Surrogate-model predictions

crystal; theory; remark; W_sep [J/m²]
Pb(100)/Mo3Te4(10-11) interface; surrogate r²SCAN+rVV10; -; 0.77
ZrIr3(100)/AgBr(100) interface; surrogate r²SCAN+rVV10; this method failed a lab check: work of separation; 1.83
Fd-3m NdMg2(111) on Pm-3m NiAl(111); surrogate r²SCAN+rVV10; -; 3.1
P63/mmc AlTi4N3(0001) on I4/mmm Pr2O2Te(101); surrogate r²SCAN+rVV10; this method failed a lab check: work of separation; 1.61
SrMg(110)/cubic C(100) interface; surrogate r²SCAN+rVV10; this method failed a lab check: work of separation; 3.25
Ni3Si(110)/LaMg2(110) interface; surrogate r²SCAN+rVV10; -; 3.64
RuSb2(110)/Er2O2Se(01-11) interface; surrogate r²SCAN+rVV10; -; 0.47
B13C2(01-12)/Ta3N5(001) interface; surrogate r²SCAN+rVV10; this method failed a lab check: work of separation; 3.44
Nb5Ge3(211)/Ni(100) interface; surrogate r²SCAN+rVV10; -; 4.19
CoSi2(110)/rhombohedral LaAlO3(10-14) interface; surrogate r²SCAN+rVV10; this method failed a lab check: work of separation; 1.71
DyCl3(010)/InAs(111)A interface; surrogate r²SCAN+rVV10; -; 0.41
Ni2In3(01-11)/Nb6C5(021) interface; surrogate r²SCAN+rVV10; -; 2.39
Co2MnSn(100)/SnF3(100) interface; surrogate r²SCAN+rVV10; this method failed a lab check: work of separation; 1.29
SiS2(100)/Ge(111) interface; surrogate r²SCAN+rVV10; -; 0.3
Sn(110)/Y2C3(100) interface; surrogate r²SCAN+rVV10; -; 1.86
Fm-3m Ir(111) on C2/m ZnV2O6(001); surrogate r²SCAN+rVV10; this method failed a lab check: work of separation; 1.3